At the ML-HSE level, a Cr atom occupying a Ga lattice site (Cr(Ga)) in Ga₂Ge₂O₈Sr (space group P2₁/c) (remark: further charges may be stable) shows an acceptor ionization energy (-1/0) of 4.62 eV.

At the ML-r2SCAN+rVV10 with HSE06 band edges level, a Be atom occupying an Al lattice site (Be(Al)) in AlBrCl₆ (space group P2₁) (remark: further charges may be stable) shows an acceptor ionization energy (-1/0) of 1.73 eV.

According to ML-r2SCAN with HSE06 band edges, a N atom occupying an O lattice site (N(O)) in AlO₃Si (space group P3̄1m) (remark: further charges may be stable) has an acceptor ionization energy (-1/0) of 2.34 eV.

According to ML-DD-RSH-CAM, a Ce antisite on the K site (Ce(K)) in CeCu₂K₂S₄ (space group C2/m) (remark: further charges may be stable) has an acceptor ionization energy (-1/0) of 1.94 eV.

According to ML-DD-RSH-CAM, a Se antisite on the Pb site (Se(Pb)) in Pb₄Se₃Sn₃ (space group P6₃) (remark: further charges may be stable) has an acceptor ionization energy (-1/0) of 0.44 eV.

At the ML-r2SCAN with HSE06 band edges level, a Ni atom occupying a Ga lattice site (Ni(Ga)) in AsGa₂P (space group P4̄m2) (remark: further charges may be stable) shows an acceptor ionization energy (-1/0) of 0.47 eV.

According to ML-r2SCAN with HSE06 band edges, an O vacancy defect (Va(O)) in AlO₄V (space group Cmcm) (remark: further charges may be stable) has an acceptor ionization energy (-1/0) of 4.14 eV.

According to ML-r2SCAN with HSE06 band edges, N on O's site in RbIO4 (space group I41/a) (remark: further charges may be stable) has an acceptor ionization energy (-1/0) of 3.17 eV.

According to ML-HSE, a N atom occupying an O lattice site (N(O)) in O₆ScY₃ (space group Cmc2₁) (remark: further charges may be stable) has an acceptor ionization energy (-1/0) of 2.00 eV.

According to ML-r2SCAN with HSE06 band edges, a Li atom occupying a Cd lattice site (Li(Cd)) in CdMg₄S₅ (space group I4̄m2) (remark: further charges may be stable) has an acceptor ionization energy (-1/0) of 1.06 eV.

At the ML-HSE level, a Te vacancy defect (Vac(Te)) in Ba₃PbTe₄ (space group Cmcm) (remark: further charges may be stable) shows an acceptor ionization energy (-1/0) of 1.91 eV.

According to ML-HSE, Nb on Hf's site in HfTiO4 (space group P-1) (remark: further charges may be stable) has an acceptor ionization energy (-1/0) of 4.23 eV.

At the ML-HSE level, a C atom occupying a P lattice site (C(P)) in AlMg₃PSb₂ (space group C222₁) (remark: further charges may be stable) shows an acceptor ionization energy (-1/0) of 0.00 eV.

At the ML-HSE level, a N atom occupying an O lattice site (N(O)) in CaO₂ (space group C2/c) (remark: further charges may be stable) shows an acceptor ionization energy (-1/0) of 2.97 eV.

At the ML-HSE level, a Ge vacancy defect (Vac(Ge)) in Ge₃P₄ (space group I4̄2m) (remark: further charges may be stable) shows an acceptor ionization energy (-1/0) of 0.63 eV.

At the ML-DD-RSH-CAM level, a Cr atom occupying a Ge lattice site (Cr(Ge)) in Ge₂SSe (space group Pmc2₁) (remark: further charges may be stable) shows an acceptor ionization energy (-1/0) of 1.04 eV.